# Properties predicted by machine learning for possibly hypothetical materials

| Crystal | Symmetry | Method | Result |
|---|---|---|---|
| LaAu5S4 | P-1 | ML-r²SCAN | vibrational free energy (1000 K) -479 meV/atom |
| ScIrTe4 | P2/m, no. 10 | ML-r2SCAN+rVV10 | elastic constant (C11) 65 GPa |
| Li3Ti3Ga8Pt4 | Fmmm, no. 69 | ML-r²SCAN | elastic constant (C11) 196 GPa |
| NbNi3SbO8 | F222, no. 22 | ML-r2SCAN+U and HSE06 | largest longitudinal e 0.22 C/m² |